Rough figures, taken from calculations and perturbed at random

compound & space group & system & method & remark & result \\
\hline
α-Al2O3 & - & vacant O site beside an O vacancy & approximate HSE06 & - & binding energy (positive if they attract) (v_O(+2) + v_O(+2) → v_O–v_O(+4)) -0.97 eV \\
monoclinic ZrO2 & P21/c & Nb_Zr-O_i complex & approximate HSE06 & Nb_Zr–O_i(+1) is lower with its parts further apart & energy of the +2/+1 transition below the conduction band bottom 4 eV \\
germanium & - & Bi_Ge substitutional defect and Si at a site normally held by Ge side by side & approximate HSE06 & - & binding energy of the complex formed via Bi_Ge(+1) + Si_Ge(0) → Bi_Ge–Si_Ge(+1) -0.13 eV \\
wurtzite AlN & - & P_N–V_N complex [+1] & approximate HSE06 & - & migration barrier (within the (0 0 1) plane) 4.64 eV \\
alpha-quartz SiO2 & P3221 & nearest-neighbor pair of sulfur replacing an oxygen atom and a Ge_Si substitution & approximate HSE06 & Ge_Si–S_O(+3) may not be converged; the host may rearrange around Ge_Si–S_O(+3) & +3/+1 level relative to the VBM 1.05 eV \\
bulk 2H-MoS2 & - & complex of a vacant S site and a H_i interstitial & approximate HSE06 & - & Fermi-level-dependent binding energy at the valence band's top 1.31 eV \\
4H-SiC & - & single C interstitial in the first coordination shell of interstitial O & approximate HSE06 & - & stabilization energy of the pair in C_i(0) + O_i(-2) → C_i–O_i(-2) 1.28 eV \\
β-Ga2O3 & C2/m & nearest-neighbour pair of the Zn_Ga substitutional defect and C at a site normally held by O & approximate HSE06 & - & binding energy with the Fermi level at the conduction band's bottom -0.58 eV \\
rock-salt MgO & - & Mg vacancy next to a V_Mg vacancy & approximate HSE06 & - & thermodynamic -2/-3 level above the valence band 1.66 eV \\
InGaAs2 & P-4m2 & migration of interstitial Hf, ordered zinc-blende, charge +2 & approximate r2SCAN & - & activation energy for migration (within the (0 0 1) plane) 1.21 eV \\
InGaZnO4 & P2/m & tin in place of one indium atom next to an extra, interstitial fluorine atom, an ordered alloy & approximate HSE06 & Sn_In–F_i(+1) is lower with its parts further apart; the host may rearrange around Sn_In–F_i(+1); Sn_In–F_i(0) is lower with its parts further apart; Sn_In–F_i can rearrange into a lower defect & distance of the +1/0 level below the conduction band 2.78 eV \\
α-SnO & P4/nmm & N on the O sublattice with substitutional N on the O site as its nearest neighbour & approximate HSE06 & - & Fermi-level-dependent binding energy at mid-gap -0.68 eV \\
zinc-blende ZnS & F-43m & Na_Zn-H_i complex & approximate HSE06 & - & pair binding energy at total charge 0 0.84 eV \\
wurtzite GaN & - & Mn replacing a Ga atom paired with a Be interstitial & approximate HSE06 & - & stabilization energy of the pair in Mn_Ga(-1) + Be_i(+2) → Mn_Ga–Be_i(+1) 1.52 eV \\
BAs & F-43m & Mg migration by the interstitial mechanism, zinc-blende, charge +2 & approximate HSE06 & - & migration barrier (in all three dimensions) 2.27 eV \\
silicon & - & first-neighbour pair formed by the Se-on-Si substitution and Se substituting for Si & approximate HSE06 & - & binding energy (positive if they attract) (Se_Si(0) + Se_Si(0) → Se_Si–Se_Si(0)) 1.75 eV \\
HfSiO4 & I41/amd & one La atom in place of a host Hf atom immediately neighbouring substitutional Ti on the Hf site & approximate HSE06 & - & binding energy (positive if they attract) (La_Hf(-1) + Ti_Hf(-2) → La_Hf–Ti_Hf(-3)) -0.49 eV \\
SiGe, ordered as zinc blende (the real alloy is random) & - & As on the Si sublattice with a vacancy left by a missing Si atom as its nearest neighbour & approximate HSE06 & As_Si–v_Si(-2) can rearrange into a lower defect & reaction energy gain for As_Si(+1) + v_Si(-3) → As_Si–v_Si(-2) 0.95 eV \\
BN & F-43m & oxygen atom occupying a nitrogen site paired with a V_B vacancy & approximate HSE06 & - & transition level above valence band (0/-1) 2.6 eV \\
Cu2O & Pn-3m & complex of chlorine at an oxygen site and zinc at a copper site & approximate HSE06 & the host may rearrange around Cl_O–Zn_Cu(-1); the host may rearrange around Cl_O–Zn_Cu(-2) & (-1/-2) level measured from the valence band maximum 2.3 eV \\
bixbyite Y2O3 & - & Hf on Y's site next to a vacancy of Y & approximate HSE06 & the host may rearrange around Hf_Y–v_Y(+2); the host may rearrange around Hf_Y–v_Y(+1) & +2/+1 level relative to the VBM 0.82 eV \\
ZB GaAs & - & O on As's site next to Te on As's site & approximate HSE06 & the host may rearrange around O_As–Te_As(0); the host may rearrange around O_As(-1) & equilibrium binding energy at the conduction band's bottom 0.46 eV \\
tetragonal SrTiO3 & I4/mcm & empty Sr lattice site as a nearest neighbour of the Sc_Ti substitutional defect & approximate HSE06 & sensitive to the host's soft mode; the perfect host can distort, which the reference lacks & pair binding energy at total charge -3 0.17 eV \\
monoclinic HfO2 & P21/c & Sc at a site normally held by Hf next to the V_O defect & approximate HSE06 & at or just beyond a band edge in HSE06 & -2/-3 thermodynamic level (from VBM) 6.03 eV \\